RbGaGeS4 in I-4, Sb incorporated on the Ge sublattice (Sb_Ge)
functional: ML-DFT-HSE06
remark: further charges may be stable
(0/1+) charge transition level above the VBM: 2.04 eV

Ba2Cu3O5 in Cmmm
functional: ML-DFT-r2SCAN
remark: without LO-TO splitting
maximum zone-center phonon frequency (no LO-TO splitting): 562 cm-1

amorphous Ag9Ga17Se74
functional: ML-r2SCAN with HSE06's shift
remark: a learned potential made the glass; this method failed a lab check
predicted Tauc band gap: 1.04 eV

CsPbVSe4 in P-1, (1-10) surface
functional: ML-r2SCAN+rVV10
ionization energy: 4.95 eV

KLiCu2S4 in I-42m
functional: ML-r2SCAN+rVV10
predicted band-gap energy: 0.00 eV

monolayer BiOI on Ir(100)
functional: ML-r2SCAN+rVV10 with HSE06 band edges
remark: this method failed a lab check
φBn: -0.34 eV

Mg2Pa2O7 in P2_1, neutral vacant O site (Va_O), O-rich
functional: ML-DFT-r2SCAN
defect formation energy: 5.68 eV

La3MgAlSe7 in P6_3, (10-11) face
functional: ML-r2SCAN+rVV10
surface energy: 0.79 J m-2

InAs/GaAs0.875Sb0.125 grown on GaAs(001)
functional: ML-HSE06+SOC
remark: this method failed a lab check
conduction band offset (second layer relative to the first layer): 0.55 eV

YbAu3Bi3 in P6_3/m
functional: ML-r2SCAN+rVV10
E_f: -0.31 eV per atom

Ir(001) deposited on Hf-terminated aluminium diboride-type HfB2(0001)
functional: ML-r2SCAN+rVV10
remark: this method failed a lab check
work of separation: 6.57 J m-2

KTaO3/SrHfO3 grown on Ba0.5Sr0.5Zr0.75Sn0.25O3(001)
functional: an ML model of a dielectric-dependent hybrid+SOC
remark: this method failed a lab check
conduction band offset (second layer relative to the first layer): 2.36 eV

film of HfC on InAlAs2(110)
functional: ML-r2SCAN with HSE06 band edges
remark: this method failed a lab check
φBn: 0.38 eV

Mg3B2N4 in Ibam
functional: ML-DFT-r2SCAN
average electron effective mass: 0.40 m₀

K3CuGeSi3 in Pmn2_1, neutral vacant Cu site (Va_Cu), Cu-rich
functional: ML-DFT-r2SCAN
defect formation energy: 1.26 eV

YFe2B2C in I4/mmm, C hopping between interstitial positions, path: the easiest
functional: ML-r2SCAN on a learned potential's paths
migration barrier: 1.06 eV

In0.0625Al0.625Ga0.3125As/InAs0.1875P0.8125 grown on InP(001)
functional: ML-HSE06+SOC
remark: this method failed a lab check
valence band offset (first layer relative to the second layer): 0.15 eV

SrCa3ZnGa in Pmc2_1, Ga hopping between interstitial positions, path: the easiest
functional: ML-r2SCAN on a learned potential's paths
migration barrier: 0.56 eV

β-AlGaO3/β-Al0.5In0.25Ga1.25O3 on β-Al0.25Ga1.75O3(010)
functional: an ML model of a dielectric-dependent hybrid+SOC
remark: this method failed a lab check
conduction band offset (second layer relative to the first layer): -0.90 eV

Bi8PdO8Cl12 in C2/m
functional: ML-r2SCAN+rVV10
E_f: -1.32 eV per atom

β-Al0.5In0.25Ga1.25O3/β-Al1.5In0.5O3 grown on β-Ga2O3(001)
functional: an ML model of a dielectric-dependent hybrid+SOC
remark: this method failed a lab check
valence band offset (first layer relative to the second layer): 0.34 eV

LaZn3 in Pmmn, vacancy-mediated Zn self-diffusion, path: the easiest
functional: ML-r2SCAN on a learned potential's paths
migration barrier: 0.46 eV

BiPa2S6 in C2/m
functional: ML-r2SCAN+rVV10
bulk modulus K: 40.8 GPa

Sr3CaO4 in Pm-3m
functional: ML-DFT-HSE06
high-frequency dielectric constant: 3.37

amorphous Al57Ba43 oxide
functional: ML-r2SCAN+rVV10
remark: a learned potential made the glass
elastic modulus: 65 GPa

KNa3Pa4O12 in P1, interstitial H, in the growth that favours it most
functional: ML-r2SCAN with HSE06 band edges
remark: further charges may be stable
energy of defect formation with the Fermi level at the gap centre: 0.41 eV

Al0.8125Ga0.1875As0.75Sb0.25/AlAs grown on GaAs(001)
functional: ML-HSE06+SOC
remark: this method failed a lab check
conduction band offset (second layer relative to the first layer): -0.06 eV

Be6SiO8 in Pmn2_1, temperature: 300
functional: ML-DFT-r2SCAN
average lattice thermal conductivity κL at 300 K without isotope scattering (Boltzmann transport equation, r2SCAN): 98 W/mK

Pr3SbO7 in Cmcm, (021) face
functional: ML-DFT-r2SCAN
surface energy: 1.11 J m-2

amorphous Al0.53Hf0.28Y0.19O1.64
functional: ML-r2SCAN with HSE06's shift
remark: a learned potential made the glass; this method failed a lab check
predicted Tauc band gap: 5.81 eV

Pd dissolved in Ir at 700 K
functional: ML-DFT-r2SCAN
ΔG_seg at grain boundaries: -0.33 eV

TiAl2ZnNi8 in Fm-3m
functional: ML-DFT-PBEsol
shear modulus of elasticity: 85 GPa